Estimated by a model fitted to DFT

P6/mmm NbB2(0001) on Pm-3m HoTl(110) | ML-estimated r²SCAN+rVV10 | separation work 3.49 J/m²
CaTe(100) with an Yb(111) overlayer | ML-estimated r²SCAN+rVV10 (remark: this method failed a lab check: work of separation) | separation work 0.73 J/m²